crystal & space group & method & remark & result \\
\hline
Zn$_{3}$TiO$_{5}$ & Pmn2$_{1}$, orthorhombic & ML-r2SCAN & - & B$_{0}$ 148 GPa \\
amorphous Ta53Mg47 oxide & - & ML-r2SCAN with HSE06's shift & a learned potential made the glass; this method failed a lab check & predicted Tauc gap energy E$_{T}$ 4.95 eV \\